Rb2Mn(SO4)F3 [P21/c, monoclinic] by ML-r2SCAN+U → lowest energy among non-FM spin configurations, referenced to FM -3 meV per magnetic atom
Hg2SnSiP4 [I-4] by ML-r2SCAN meta-GGA → birefringence 0.033
BaIn2Ga9 [R-3m, rhombohedral] by ML-r2SCAN meta-GGA → cohesion energy 2.78 eV per atom
ZrNiMg4 [Pbam, orthorhombic] by ML-r2SCAN meta-GGA → ρλ along the most favorable axis 15.1 ×10⁻¹⁶ Ω m²
non-crystalline Si20.5Al16.8O55.8N6.9 by ML-r2SCAN with HSE06's shift (remark: a learned potential made the glass; this method failed a lab check) → n (λ = 633 nm) 1.614
Y3Mg3IrPd2 [P-62m] by ML-r2SCAN meta-GGA → visible light transmittance of a 10 nm film 34.1 %
NaMg9Sn2As9 [P21, monoclinic] by ML-r2SCAN+rVV10 → F_vib(100 K) 29.1 meV per atom
Ti4Ni2In5 [P2/m, monoclinic] by ML-r2SCAN meta-GGA → wavelength of the reflectance dip 438 nm
MgFeTi2O6 [P1, triclinic], neutral missing O atom by ML-r2SCAN meta-GGA → total magnetic moment difference (cell with one vacancy minus perfect cell) -0.001 μ_B
La6MgNb3Cu2O18 [P-1, triclinic] by ML-r2SCAN meta-GGA → ∂E_g/∂p -7 meV/GPa
SnTe2 [Pa-3, cubic] by ML-r2SCAN+rVV10 → magnetic moment per atom 0.000 μ_B/atom
LiNbSe2 [R-3m, rhombohedral] by ML-HSE06 hybrid DFT → mean atomic volume 18.7 A^3/atom